Estimated by a model fitted to DFT

ML-estimated HSE gives the sodium–copper complex (Na$_\text{i}$–Cu$_\text{i}$) in 4H-SiC [P6$_{3}$mc] an association energy for Fermi energy at the conduction band edge (> 0 is attractive) of 0.98 eV. surrogate HSE gives a copper-for-boron substitution paired with a carbon-for-boron substitution in hexagonal boron nitride an association energy for (C$_\text{B}$-Cu$_\text{B}$) (q = +1) from C$_\text{B}$ (q = +1) + Cu$_\text{B}$ (q = 0) (> 0 is attractive) of 0.8 eV. ML-predicted HSE gives the copper–vacancy complex (Cu$_\text{i}$–Vac$_\text{Si}$) in sinoite (Si$_{2}$N$_{2}$O) an association energy for (Vac$_\text{Si}$-Cu$_\text{i}$) (q = +1) from Vac$_\text{Si}$ (q = 0) + Cu$_\text{i}$ (q = +1) (> 0 is attractive) of 2.5 eV. surrogate HSE predicts that In on Si's site next to Li on Si's site in β-Si3N4 [P63/m] has an association energy for (In$_\text{Si}$-Li$_\text{Si}$) (q = +1) from In$_\text{Si}$ (q = 0) + Li$_\text{Si}$ (q = +1) (> 0 is attractive) of 1.14 eV.